Q: What does ML-r²SCAN and r²SCAN+rVV10 give for LiCr5S8 (space group Cm)?
A: The static dielectric constant is 12.8.

Q: What does ML-r²SCANh give for ordered ZnGeAs$_{1.5}$P$_{0.5}$ (space group C2, #5)?
A: The static dielectric constant is 13.1.

Q: What does ML-r²SCAN and HSE06 give for GdSbO$_{4}$ (space group P2$_{1}$/c, #14)?
A: The static dielectric constant is 15.4.

Task: estimate the ML-r2SCAN meta-GGA result for UAlN$_{3}$ (uranium aluminum nitride) (space group R3c, #161).
Answer: static dielectric constant 37.0

Task: estimate the ML-r²SCANh result for TbTiVN$_{4}$ (terbium titanium vanadium nitride) (space group Pna2$_{1}$, #33).
Answer: static dielectric constant 28.2

Q: What does ML-r2SCAN meta-GGA give for Sr$_{2}$SnOF$_{6}$ (space group Cc, #9)?
A: The static dielectric constant is 8.8.

Q: What does ML-r2SCAN meta-GGA give for Ni$_{2}$As$_{2}$O$_{7}$ (nickel pyroarsenate) (space group P2$_{1}$/c, #14)?
A: The static dielectric constant is 8.6.

Task: estimate the ML-r²SCANh result for AlH$_{3}$SiCO$_{3}$ (space group P6$_{3}$mc, #186).
Answer: static dielectric constant 4.09

Q: What does ML-r²SCANh give for SrGa$_{2}$P$_{2}$O (space group P6$_{3}$mc, #186)?
A: The static dielectric constant is 11.3.

Q: What does ML-r²SCAN and r²SCAN+rVV10 give for MgBe$_{3}$Zn$_{4}$Se$_{6}$S$_{2}$ (space group P3m1, #156)?
A: The static dielectric constant is 8.3.

Q: What does ML-r²SCAN+rVV10 give for Ag$_{2}$BeSiTe$_{4}$ (space group I$\bar{4}$2m, #121)?
A: The static dielectric constant is 10.9.

Q: What does ML-r2SCAN meta-GGA give for Sr$_{3}$Al$_{2}$GaAg$_{3}$Te$_{9}$ (space group P$\bar{1}$, #2)?
A: The static dielectric constant is 15.0.

Q: What does ML-r2SCAN meta-GGA give for SrGa$_{2}$(PO$_{4}$)$_{2}$F$_{2}$ (space group P2$_{1}$2$_{1}$2$_{1}$, #19)?
A: The static dielectric constant is 9.1.

Q: What does ML-r2SCAN meta-GGA give for K$_{2}$PbTh$_{2}$Te$_{6}$ (potassium lead thorium telluride) (space group C2/m, #12)?
A: The static dielectric constant is 16.0.

Q: What does ML-HSE06 hybrid DFT give for K$_{3}$Ba$_{6}$Cr$_{3}$Cl$_{3}$O$_{17}$ (space group Cc, #9)?
A: The static dielectric constant is 11.9.

Q: What does ML-r2SCAN meta-GGA give for Cd$_{2}$Ge$_{3}$Br$_{2}$Cl$_{3}$F$_{5}$ (space group P$\bar{1}$, #2)?
A: The static dielectric constant is 13.1.

Q: What does ML-r2SCAN meta-GGA give for Li$_{2}$GaRhTi$_{2}$O$_{8}$ (space group P4$_{3}$2$_{1}$2, #96)?
A: The static dielectric constant is 16.4.

Task: estimate the ML-r²SCAN and r²SCAN+rVV10 result for KYS$_{2}$ (potassium yttrium sulfide) (space group R$\bar{3}$m, #166).
Answer: static dielectric constant 10.7

Task: estimate the ML-r2SCAN meta-GGA result for Zr$_{2}$Cu$_{4}$HgO$_{8}$ (zirconium copper mercury oxide) (space group P2$_{1}$, #4).
Answer: static dielectric constant 17.8

Q: What does ML-r2SCAN meta-GGA give for C11H6O3 (space group C2/c)?
A: The static dielectric constant is 4.42.

Q: What does ML-r2SCAN meta-GGA give for Ba$_{3}$As$_{2}$ (barium arsenide) (space group Ia$\bar{3}$, #206)?
A: The static dielectric constant is 13.2.

Q: What does ML-r2SCAN meta-GGA give for SrMgNi$_{4}$Cl$_{6}$F$_{6}$ (space group P$\bar{3}$1m, #162)?
A: The static dielectric constant is 6.50.

Task: estimate the ML-PBEsol+U result for Hg$_{2}$V$_{2}$O$_{7}$ (mercury vanadium oxide) (space group C2/c, #15).
Answer: static dielectric constant 11.8

Q: What does ML-HSE06 hybrid DFT give for Dy$_{6}$MoO$_{12}$ (dysprosium molybdenum oxide) (space group R$\bar{3}$, #148)?
A: The static dielectric constant is 27.2.